Estimates only: a machine-learned model predicted what each named method would give, and no value below is a calculation or measurement. Some random noise has been added.

Note that the ML-predicted r2SCAN+rVV10 separation energy per unit area (after relaxation, impurity kept on the side that minimizes the energy) for a layer of RuAl(110) on a substrate of rhenium diboride-type ReB2(10-10) with C impurities at 3.7e14 cm⁻² sandwiched between them (remark: this method has passed no lab check, and failed one on pairs that react) is 4.1 J m-2.
In ML-predicted r2SCAN+rVV10, the relaxed separation work associated with Pb-ended tetragonal perovskite-type PbTiO3(100) covered first with O at a coverage of 2/3 ML and then with Nb(110) (remark: this method failed a lab check: a work of adhesion's change between two substrates) is 0.6 J m-2.
We report the ML-predicted r2SCAN work of separation for In(101) on V-ended aluminium diboride-type VB2(0001) with 7.2 atoms of C per square nanometre where the two meet (remark: not checked against measurements) as 1.8 J m-2.
At the ML-predicted HSE06 level, the binding energy (drop in energy from two distant neutral defects to one neutral pair) for 1L-MoSe2 containing the F-on-Se substitution and In occupying one Mo site as nearest neighbours is 2.36 eV.
Question: For the a-Mg0.8Al0.2O1.1/Si(100) heterointerface hosting the As_Si substitutional defect (remark: an idealized interface; a learned potential made the glass), what is the segregation energy in ML-predicted r2SCAN? Answer: -0.5 eV.
Property: relaxed work of separation (cost per unit area of detaching the film, with the impurity on the more favourable face); system: a film of CuAu(101) on rock salt-type NaF(001) with 8.0e14 atoms/cm² of Cl at the interface (remark: not checked against measurements); ML-predicted r2SCAN value: about 0.1 J m-2.
The ML-predicted r2SCAN prediction for the interface segregation energy (referenced to the dopant inside the semiconductor, negative if the best interface site attracts it) of substitutional P in the interfacial region of TiNi2Ga/Si(111) (remark: an idealized interface) is -0.2 eV.
Density functional theory with ML-predicted HSE06 puts the binding energy of the complex (positive if bound) for neutral pair from neutral constituents for a defect pair of Sb replacing Ga and Ta in an interstitial position (Sb$_{Ga}$–Ta$_{i}$) in GaInO$_4$Zn (P2/m, No. 10, ordered alloy) at 0.7 eV.
